ML-HSE06 with spin–orbit coupling predicts that Hg0.5Mg0.5Se/In0.4375Al0.4375Ga0.125As on Al0.375Ga0.625Sb(001) (remark: this method failed a lab check) has a conduction band step from Hg0.5Mg0.5Se to In0.4375Al0.4375Ga0.125As of 0.32 eV.

ML-r2SCAN predicts that rhombohedral Ir20Bi7 in R-3, rhombohedral has an intraband plasma frequency of 2.18 eV.

ML-r2SCAN gives YSi3 in Cmcm an elastic shear modulus of 65 GPa.

ML-r²SCAN+rVV10 gives tetragonal CdS2 in P41212, tetragonal a mh* of 0.94 m_e.

ML-r²SCAN with HSE06's shift gives amorphous P65S35 oxide (remark: a learned potential made the glass; this method failed a lab check) a predicted Tauc gap of 6.76 eV.

ML-r2SCAN gives the (221) facet of cubic FePt3 in Pm-3m, cubic a work function of 5.00 eV.

ML-r²SCAN+rVV10 predicts that glassy Ag33Te4S63 (at.%) (remark: a learned potential made the glass) has a Young modulus of 31.3 GPa.

ML-r2SCAN predicts that trigonal Ca2AgFe6 in P-3m1, trigonal has an intraband plasma frequency of 3.45 eV.

ML-r²SCAN with hybrid band edges gives the a-Al0.6Mg0.4O0.95N0.24–Si interface (remark: a learned potential made the glass; this method failed a lab check) a conduction band step from Si to Al0.6Mg0.4O0.95N0.24 of 1.21 eV.

ML-r²SCAN+rVV10 predicts that glassy B58C25H5N12 (density 2.817 g/cm³) (remark: a learned potential made the glass) has a formation energy of 0.07 eV atom⁻¹.

ML-r²SCAN with HSE06 band edges gives TaB on AlAs(110) (remark: this method failed a lab check) a φBn of 0.75 eV.

ML-r²SCAN+rVV10 predicts that amorphous Si55Al40B5 oxynitride with 49% N (remark: a learned potential made the glass) has a density of 2.89 g/cm³.

ML-r2SCAN predicts that orthorhombic Y2NiBeSi2 in Pmm2, orthorhombic has a formation energy of -0.75 eV atom⁻¹.

ML-HSE06 gives interstitial O in Sr5Bi2O2 in Pbam (remark: further charges may be stable) a (0/+1) CTL above the VBM of 0.01 eV.

ML-r2SCAN gives a dilute Sn dopant in cubic Mn in Fm-3m, cubic a solution energy relative to the elemental solute of -0.04 eV.

ML-r²SCAN+D3 predicts that glassy Ge6Sb14Se80 (at.%) (remark: a learned potential made the glass) has a formation energy of -0.03 eV atom⁻¹.

ML-PBEsol predicts that triclinic AcMgGe4 in P1, triclinic has an electron-phonon resistivity at 300 K of 70 μΩ·cm.

ML-r2SCAN gives the P impurity in Ir at T = 700 K a free energy change per solute atom on segregation from the bulk to grain boundaries of -1.77 eV.

ML-HSE06 with spin–orbit coupling gives In0.8125Al0.1875As0.625P0.375/GaAs on In0.625Al0.375As(001) (remark: this method failed a lab check) a conduction band step from In0.8125Al0.1875As0.625P0.375 to GaAs of -0.07 eV.

ML-r2SCAN gives rhombohedral Ir9Si5 in R-3c, rhombohedral a formation energy of -0.50 eV atom⁻¹.

ML-r²SCAN with HSE06 band edges gives a substitutional nitrogen impurity at the oxygen site in monoclinic Sr2YTaO6 in P21/c, monoclinic (at the defect's most favorable μ limit) (remark: further charges may be stable) an energy of defect formation with the Fermi level at the gap centre of 1.52 eV.

an ML model of the study of a defect (r²SCAN+rVV10, against HSE06's band edges) predicts that a substitutional magnesium impurity at the tin site in tetragonal Cd2SnSiAs4 in I-4, tetragonal (remark: further charges may be stable) has a formation energy of the defect with the Fermi level at mid-gap, under growth conditions that favour it of 1.17 eV.

ML-PBEsol gives monoclinic Hf19V2Cd3N15 in C2/m, monoclinic a bulk modulus of 212 GPa.

ML-r2SCAN gives Zn2TeSe in P-4m2 a Tr(κL)/3 of the isotopically pure material at 300 K (BTE, r2SCAN functional) of 13.8 W/(m K).